Task: estimate the ML-DFT-r2SCAN result for TiPdGe on AlN(10-10).
Answer: interface energy 2.0 J/m²